Values estimated by a neural network for known or invented materials

With ML-r²SCAN, we obtain for a (110)-oriented surface of C15H14N2O3 in C2/c, no. 15 (from the bulk band edges) an ionization potential (IP) of 5.49 eV.

With ML-HSE06, we obtain for CsHf2Mo3S4 in P63/m, no. 176 an estimated energy gap of 0.00 eV.

Calculations on Rb3Ba2Al2TeH11 in Pm-3m with ML-r²SCAN yield an effective mass of electrons of 0.44 mₑ.

With ML-HSE06 with spin–orbit coupling, we obtain for In0.1875Al0.5625Ga0.25As0.875P0.125/In0.875Al0.125As0.1875P0.8125 on GaAs(001) (remark: this method failed a lab check) a CBO (second layer − the first layer) of -0.39 eV.